A fitted model's guesses for known or invented materials (not first-principles results)

According to ML-r²SCAN, a (011)-oriented surface of orthorhombic YLaGe2O7 (Imma) has a γ_surf of 1.23 J m-2.

At the ML-r²SCAN level, TaZr on top of a-HfO2 (remark: a learned potential made the glass; this method failed a lab check) shows a metal gate effective work function of 3.55 eV.